Crystal & Space group & Method & Result \\
\hline
LuScSi$_3$O$_9$ & P2$_1$/m & ML-HSE & optical dielectric constant 2.88 \\
Na2SeO3 & P21/c & ML-HSE & optical dielectric constant 2.67 \\
Pb4Hf3SiO12 & R3m & ML-HSE & optical dielectric constant 5.00 \\
Rb$_2$MgZn$_2$Si$_2$H$_{10}$ & C2/m & ML-HSE & optical dielectric constant 3.55 \\
SrNa$_2$GeS$_4$ & P2$_1$/c & ML-r²SCAN & electronic part of the relative permittivity at the r²SCAN level 4.10 \\
BaSn2O5 & C2/m & ML-r²SCAN & electronic part of the relative permittivity at the r²SCAN level 3.89 \\
GaNbO$_4$ & Pbcn & ML-HSE & optical dielectric constant 4.98 \\
Ba$_3$Sr$_9$N$_4$O$_6$ & R-3c & ML-HSE & optical dielectric constant 4.65 \\
Ba$_9$Sr$_3$Hf$_2$Se$_2$S$_{14}$ & P4mm & ML-r²SCAN & electronic part of the relative permittivity at the r²SCAN level 4.76 \\
Sc$_2$Fe$_5$CuSnO$_{13}$ & C2 & ML-HSE06, on the structure from r2SCAN & ε$_∞$ (HSE06) 5.12 \\
SiOCl2 & Pca21 & ML-r2SCAN and r2SCAN+rVV10 & optical dielectric constant 2.37 \\
Ra$_4$Co$_2$O$_9$ & C2/c & ML-HSE & optical dielectric constant 5.07 \\
SrSn$_5$Se$_6$ & Pmmn & ML-r²SCAN & electronic part of the relative permittivity at the r²SCAN level 20.0 \\
CsY(SO4)2 & R-3 & ML-r²SCAN & electronic part of the relative permittivity at the r²SCAN level 2.44 \\
Si9O4N7 & P2 & ML-HSE & optical dielectric constant 3.97 \\
PbSbSeSI & C2/m & ML-HSE06+D3 & optical dielectric constant 9.9 \\
Mg6V9Co2O28 & C2/m & ML-HSE & optical dielectric constant 4.32 \\
Ag$_2$HfAs$_2$O$_6$ & C2/m & ML-r²SCAN & optical dielectric constant 4.23 \\
Mg$_2$OI$_2$ & R-3m & ML-r²SCAN & electronic part of the relative permittivity at the r²SCAN level 4.23 \\
NaLiO2 & Cmme & ML-r²SCAN & optical dielectric constant 2.57 \\
C$_{12}$H$_{10}$N$_2$O & Pc & ML-r²SCAN & electronic part of the relative permittivity at the r²SCAN level 3.08 \\
YAgTe$_2$ & P-42$_1$m & ML-HSE & optical dielectric constant 9.1 \\
Cs2S2 & Immm & ML-HSE & optical dielectric constant 2.90 \\
CaYBiSe$_4$ & Pnma & ML-HSE & optical dielectric constant 7.85 \\